Note: every value here is a machine-learned estimate of the named method's result; none was calculated or measured. Some random noise has been added.

For a complex of one vacancy and two Ge and one Bi on adjoining lattice sites in diamond cubic Si (Fd$\bar{3}$m), we find the estimated hybrid DFT (HSE06) total association energy (energy released when the vacancy and all dopants come together, all species neutral) to be about 2.8 eV.
For the a-TiO2/Ge(001) interface with one B atom in an interstitial position (remark: an idealized interface; a learned potential made the glass), we find the estimated DFT (r2SCAN) interfacial dopant segregation energy to be -5.1 eV.
Going by estimated hybrid DFT (HSE06), the binding energy (positive if they attract) (between neutral defects) for O on Si's site next to interstitial Zn in zinc-blende SiGe (F-43m, an ordered alloy) should be about 2.72 eV.
Property: segregation energy (negative when the best interface site is more stable than a site inside the semiconductor); system: the Ir/Si(111) heterointerface hosting the Al interstitial (remark: an idealized interface); estimated DFT (r2SCAN) value: -3.2 eV.
Entry for a vacant silicon site neighboring a sulfur interstitial defect in zinc-blende SiGe (ordered alloy structure): estimated hybrid DFT (HSE06) complex binding energy for neutral pair from neutral constituents (positive means attraction) = 3.4 eV.
The value we adopt for the estimated hybrid DFT (HSE06) binding energy E_b (energy released on pairing) for neutral defects of the Ru–Mo complex (Ru(Ge)–Mo(i)) in diamond-cubic germanium is about 1.8 eV.
If you need the relaxed interfacial work of separation for an interface holding B at 11.0 atoms per nm² between Mg(0001) and V-ended V3Si(001) (A15 type) (remark: not checked against measurements), estimated DFT (r2SCAN) gives 2.0 J m-2.
In estimated DFT (r2SCAN), the solute segregation energy (energy with the dopant at its preferred interface site less that with it in the semiconductor) associated with the Nb3Ga2 (relaxed from COD 1523839)/SiGe(110) heterointerface hosting a single Al atom replacing Si (remark: an idealized interface) is -0.9 eV.
Estimated r2SCAN+rVV10 | Zn(0001) deposited over 13.7 atoms of N per square nanometre on C-ended WC(0001) (tungsten carbide type) (remark: this method has passed no lab check, and failed one on pairs that react) | relaxed work of separation | 1.9 J m-2
Q: What is the estimated hybrid DFT (HSE06) binding energy (positive if they attract) (between neutral defects) for Ta on Y's site next to interstitial Ti in cubic Y2O3 (Ia-3)? A: 0.4 eV.
Turning to an O–Hf defect pair (O_Ge–Hfᵢ) in diamond-cubic Ge (Fd3̄m, cubic), the estimated hybrid DFT (HSE06) binding energy of the complex (positive means attraction) for neutral defects amounts to 3.35 eV.
This section concerns the Na-Co pair (Na_i–Co_i) in InP (indium(III) phosphide), whose complex binding energy (neutral pair from neutral constituents, positive means attraction) in estimated hybrid DFT (HSE06) is about 0.9 eV.
This section concerns a vacancy of Al next to Br on O's site in α-Al2O3 (R-3c), whose E_bind (neutral defects, positive = bound) in estimated hybrid DFT (HSE06) is about 8.9 eV.
Here the pairing energy (isolated neutral defects minus neutral pair, positive if bound) for an empty W lattice site and substitutional Br on the Se site on neighbouring sites in WSe2 monolayer is given by estimated hybrid DFT (HSE06) as 1.9 eV.
The estimated DFT (r2SCAN) value of the segregation energy per atom (most stable interface position minus a position inside the semiconductor) for the Pd interstitial at the interface that Si(110) forms with YGe (remark: an idealized interface) is about -2.4 eV.
System: Zn(0001) in contact with TaB(111) (CrB type) across an interface containing B at a coverage of 3/4 ML (remark: this method has passed no lab check, and failed one on pairs that react); functional: estimated r2SCAN+rVV10; relaxed interfacial work of separation: 1.77 J m-2.
Note on the carbon–calcium complex (C_Si–Ca_Si) in zinc blende Si0.5Ge0.5 (F-43m, ordered alloy): binding energy (positive if they attract) (between neutral defects) with estimated hybrid DFT (HSE06) is 0.50 eV.
